According to ML-r2SCAN+rVV10, a PtTe contact to 1L-MoSi2N4 has a work of adhesion W_adh for rigid separation of 0.30 J/m2.

At the ML-r2SCAN+rVV10 level, an Ag (111) contact to 1L-ZrNCl shows a work of adhesion W_adh for rigid separation of 0.42 J/m2.

At the ML-r2SCAN+rVV10 level, a NiSi2 (110) contact to 1L-GeSe shows a work of adhesion W_adh for rigid separation of 0.72 J/m2.

At the ML-r2SCAN+rVV10 level, an Ag (100) contact to 1L-GeS shows a work of adhesion W_adh for rigid separation of 0.82 J/m2.

According to ML-r2SCAN+rVV10, a Ga (010) contact to 1L-BiOI has a work of adhesion W_adh for rigid separation of 0.26 J/m2.

At the ML-r2SCAN+rVV10 level, a Pt (100) contact to 1L-HfSe2 shows a work of adhesion W_adh for rigid separation of 1.46 J/m2.

According to ML-r2SCAN+rVV10, a Mo (110) contact to 1L-phosphorene has a work of adhesion W_adh for rigid separation of 4.83 J/m2.

According to ML-r2SCAN+rVV10, a ZrSiS contact to 1L-ZrSe3 has a work of adhesion W_adh for rigid separation of 0.36 J/m2.

According to ML-r2SCAN+rVV10, a TaSe2 contact to 1L-WSi2N4 has a work of adhesion W_adh for rigid separation of 0.31 J/m2.

According to ML-r2SCAN+rVV10, an Au (110) contact to 1L-PtS2 has a work of adhesion W_adh for rigid separation of 0.92 J/m2.

At the ML-r2SCAN+rVV10 level, a Cu (100) contact to 1L-ZrSe2 shows a work of adhesion W_adh for rigid separation of 1.08 J/m2.

According to ML-r2SCAN+rVV10, a Td-WTe2 contact to 1L-SnSe2 has a work of adhesion W_adh for rigid separation of 0.25 J/m2.